Machine-learning estimates, not calculations

TiO$_{2}$ (101) (P4$_{2}$/mnm) on top of InPS$_{4}$ (100) was studied in ML-estimated r2SCAN+rVV10, where its ideal work of separation (W$_{sep}$) equals 0.36 J m⁻².

Within ML-estimated r2SCAN+rVV10, Si (110) on top of Co$_{3}$O$_{4}$ (100) is found to have an ideal work of separation (W$_{sep}$) of 3.43 J m⁻².

Within ML-estimated r2SCAN+rVV10, HfMo$_{2}$ (100) on top of SrTiO$_{3}$ (100) (remark: this method failed a lab check: work of separation) is found to have an ideal work of separation (W$_{sep}$) of 3.14 J m⁻².

Within ML-estimated r2SCAN+rVV10, Ir$_{2}$P (100) on top of LaSn$_{3}$ (100) is found to have an ideal work of separation (W$_{sep}$) of 3.59 J m⁻².

Within ML-estimated r2SCAN+rVV10, Co$_{2}$MnGe (100) on top of ZrSi$_{2}$ (010) is found to have an ideal work of separation (W$_{sep}$) of 4.63 J m⁻².

Ta (110) bonded to C49-type HfSi$_{2}$ (101) was studied in ML-estimated r2SCAN+rVV10 (remark: this method has passed no lab check, and failed one on pairs that react), where its separation work equals 4.06 J m⁻².

cubic NbN (100) on top of SrS$_{2}$ (001) was studied in ML-estimated r2SCAN+rVV10 (remark: this method failed a lab check: work of separation), where its ideal work of separation (W$_{sep}$) equals 2.02 J m⁻².

Within ML-estimated r2SCAN+rVV10, P63/mmc Zr2N2S(0001) on P-3m1 CaZn2As2(0001) is found to have an ideal work of separation (W$_{sep}$) of 0.75 J m⁻².

WP$_{2}$ (010) on top of Bi$_{2}$MgO$_{6}$ (100) was studied in ML-estimated r2SCAN+rVV10 (remark: this method failed a lab check: work of separation), where its ideal work of separation (W$_{sep}$) equals 3.67 J m⁻².

Within ML-estimated r2SCAN+rVV10, Pd (111) bonded to rhenium diboride-type ReB$_{2}$ (11−20) (remark: this method has passed no lab check, and failed one on pairs that react) is found to have a separation work of 4.6 J m⁻².

Within ML-estimated r2SCAN+rVV10, DyH$_{2}$ (111) on top of Sb$_{2}$Te$_{3}$ (0001) (remark: this method failed a lab check: work of separation) is found to have an ideal work of separation (W$_{sep}$) of 0.87 J m⁻².

Ti$_{3}$SiC$_{2}$ (0001) on top of CaWO$_{4}$ (001) was studied in ML-estimated r2SCAN+rVV10 (remark: this method failed a lab check: work of separation), where its ideal work of separation (W$_{sep}$) equals 2.56 J m⁻².

Within ML-estimated r2SCAN+rVV10, TbHg (111) on top of NbAs$_{2}$ (10-1) is found to have an ideal work of separation (W$_{sep}$) of 2.56 J m⁻².

Pt (001) bonded to rock salt-type ZrN (110) was studied in ML-estimated r2SCAN+rVV10 (remark: this method has passed no lab check, and failed one on pairs that react), where its separation work equals 4.69 J m⁻².

Within ML-estimated r2SCAN+rVV10, P4/mmm MnIr(112) on P-62m NaO(10-10) (remark: this method failed a lab check: work of separation) is found to have an ideal work of separation (W$_{sep}$) of 2.78 J m⁻².

Within ML-estimated r2SCAN+rVV10, Ni (100) on top of Zr$_{2}$Si (101) is found to have an ideal work of separation (W$_{sep}$) of 3.85 J m⁻².

Pd(111) on Sr-ended SrHfO3(101) (orthorhombic perovskite structure) was studied in ML-estimated r2SCAN+rVV10 (remark: this method failed a lab check: a work of adhesion's change between two substrates), where its separation work equals 1.16 J m⁻².

Within ML-estimated r2SCAN+rVV10, HfRu (110) on top of LuRh$_{2}$ (111) is found to have an ideal work of separation (W$_{sep}$) of 4.46 J m⁻².

Within ML-estimated r2SCAN+rVV10, Pbca HfO2(001) on P212121 ZnO2H2(101) is found to have an ideal work of separation (W$_{sep}$) of 1.25 J m⁻².

Cd(0001) on Ti-ended Ti2AlN(0001) (211 MAX structure) was studied in ML-estimated r2SCAN+rVV10 (remark: this method has passed no lab check, and failed one on pairs that react), where its separation work equals 3.05 J m⁻².

Within ML-estimated r2SCAN+rVV10, Fm-3m PaAs(100) on Fm-3m NdS(100) is found to have an ideal work of separation (W$_{sep}$) of 2.03 J m⁻².

P-31m CdAs2O6(10-10) on P213 OsSi(100) was studied in ML-estimated r2SCAN+rVV10, where its ideal work of separation (W$_{sep}$) equals 3.8 J m⁻².

Within ML-estimated r2SCAN+rVV10, Sc (0001) bonded to orthorhombic perovskite-type NaTaO$_{3}$ (120) (remark: this method failed a lab check: a work of adhesion's change between two substrates) is found to have a separation work of 2.42 J m⁻².

Within ML-estimated r2SCAN+rVV10, SrTiO$_{3}$ (100) on top of Si (111) is found to have an ideal work of separation (W$_{sep}$) of 1.5 J m⁻².